Provenance: each value below was estimated by a machine-learned model emulating the named method, and none was calculated or measured. Some random noise has been added.

The short answer is that the ML-predicted r2SCAN bulk-to-interface segregation energy for a single S atom replacing Si at the buried interface of Sr5Ge3-covered SiGe(001) (remark: an idealized interface) is about -1.74 eV.
Estimated interstitial trapping energy for the Zr_i defect attached to the vacancy-centred C4V cluster in silicon (remark: all defects neutral) (ML-predicted HSE06): 5.2 eV.
At the ML-predicted HSE06 level, the binding energy (drop in energy from two distant neutral defects to one neutral pair) for the Cl_i defect immediately neighbouring one F atom in place of a host O atom in rutile TiO2 is 2.00 eV.
The ML-predicted HSE06 value of the binding energy (neutral pair relative to its separate neutral parts, positive if bound) for monolayer WSe2 with Mo occupying one W site sitting right next to the Cu adatom is 1.48 eV.
For the association energy (energy released on pairing, with all species neutral) for Fe at an interstitial site directly beside As at a site normally held by O in rhombohedral LaAlO3, the ML-predicted HSE06 value is about 3.9 eV.
In the ML-predicted HSE06 description of Br at a site normally held by Se next to one In atom in place of a host W atom in monolayer WSe2, the pair binding energy (energy of the isolated neutral defects minus that of the neutral pair) is about 2.1 eV.
The table lists the ML-predicted HSE06 association energy (energy released on pairing, with all species neutral) for a single Nb atom replacing Ge and Sb occupying one Si site side by side in SiGe as 1.30 eV.
We report the ML-predicted HSE06 binding energy (energy released when two neutral defects form a neutral pair) for the Zn_Ga substitutional defect adjacent to Ti at a site normally held by Ga in In0.5Ga0.5As, with In and Ga in alternate (001) planes (the real alloy is mostly random) as 1.32 eV.
Question: For the complex formed when an extra Cr atom between lattice sites joins a vacancy decorated with three Ga on adjacent substitutional sites in germanium (remark: all defects neutral), what is the interstitial-to-cluster binding energy in ML-predicted HSE06? Answer: 2.5 eV.
Property: segregation energy (negative when the best interface site is more stable than a site inside the semiconductor); system: amorphous Y2O3 on Si(001) with W at an interstitial site at the interface (remark: an idealized interface; a learned potential made the glass); ML-predicted r2SCAN value: 0.00 eV.
